Estimates, from a fitted model

Columns: ML-estimated lattice thermal conductivity [W/(m K)]; ML-estimated Debye temperature Θ_D [kelvin]; ML-estimated atomic volume [Å³]; ML-estimated thermal conductivity [W/(cm K)]; ML-estimated bulk modulus [GPa]
As2Mn2Zr: 6.1, 310, 16.8, 0.042, 90
Pd0.995Rh0.005As2: 12.3, 336, 17.8, 0.08, 150
As2Cs3Si: 0.60, 121, 38, 0.0074, 16
InNaTl2: 1.00, 110, 27, 0.41, 30
SmGe2As2: 3.59, 286, 22, 0.11, 73
AlSe: 14.9, 243, 24, 0.14, 30
CoOsSb2: 4.71, 296, 17.9, 0.15, 150
Sr0.89Ru3.88Fe0.12As12.02: 3.81, 353, 18.3, 0.031, 130
BiHo4InS9: 1.05, 261, 22, 0.0069, 70
Hf2BiP2: 5.2, 233, 21, 0.09, 100
LuGaGe: 4.38, 276, 19.4, 0.18, 80
Bi3GeO7Sb: 0.82, 262, 15.5, 0.011, 66
Ba0.276Ca0.644Fe4Sb12.04 [Im-3]: 1.57, 293, 23, 0.018, 90
Zn0.1Sn0.9S: 0.85, 222, 24, 0.008, 34
Ba0.08Eu0.92Cd2P2: 2.60, 259, 24, 0.029, 57
BaP2Sn: 3.07, 254, 29, 0.027, 45
Li0.42Na0.18Sn2As2: 1.71, 220, 25, 0.074, 44
Ga2HgSe3Te: 1.24, 196, 27, 0.010, 38
Ir2V: 9.4, 395, 13.9, 0.28, 290
Eu2Sb2Sn: 1.07, 186, 32, 0.011, 40
Be2Sb2Sr: 7.3, 297, 23, 0.067, 54
P6PtRu [Im-3, no. 204]: 18.9, 488, 15.9, 0.16, 170
NiSb3: 3.68, 239, 23, 0.21, 90
La0.8722Ca0.0178Fe4Sb12.02: 1.49, 311, 22, 0.018, 90
LuNiP: 6.9, 336, 15.8, 0.13, 130
CeMnP [P63/mmc]: 6.5, 323, 19.3, 0.034, 79
Sr0.94Fe3.25Pd0.75Sb12.08: 1.24, 270, 23, 0.013, 80
BiHfZr: 5.6, 198, 23, 0.10, 100
CuPt2Se6 [Immm, no. 71]: 5.5, 217, 21, 0.032, 56
ScPd0.1Ag1.15As2: 1.60, 270, 18.9, 0.08, 90
Cr0.235Yb0.705Fe4Sb12.07: 1.18, 283, 22, 0.015, 90
Al2As6Sr5: 1.37, 264, 28, 0.013, 48